Hi all, just a reminder that the ML-estimated Debye temperature θ_D of Mg0.96Mn0.04Al1.25Sb is 232 K.

Hi all, just a reminder that the ML-estimated Debye temperature θ_D of Ba4ZrMn6P4O6 is 331 K.

Hi all, just a reminder that the ML-estimated Debye temperature θ_D of Pd17S15 is 286 K.

Hi all, just a reminder that the ML-estimated Debye temperature θ_D of ScSiN2 is 682 K.

Hi all, just a reminder that the ML-estimated Debye temperature θ_D of FCl3 is 125 K.

Hi all, just a reminder that the ML-estimated Debye temperature θ_D of CdBi2 is 95.5 K.